Properties predicted by machine learning for materials that may not exist (not first-principles results)

* hexagonal RhSn intermetallic [P6₃/mmc], (101̄0) face: ML-r²SCAN E_vac − EF 4.40 eV
* crystalline Nb3WC4 on amorphous HfO2 with 2 O/nm² between them: ML-r²SCAN (remark: a learned potential made the glass; this method failed a lab check) gate electrode EWF 4.95 eV
* triclinic As₂Se₉ [P1̄], I incorporated on the Se sublattice: ML-HSE06 (remark: further charges may be stable) charge-state transition level (+1/0) referenced to the VBM 0.95 eV
* a-ScSiYON (20.4 at.% Sc, 14.7 at.% Si, 2.6 at.% Y, 58.5 at.% O and 3.7 at.% N): an ML model of a learned potential mass density ρm 3.38 g/cm³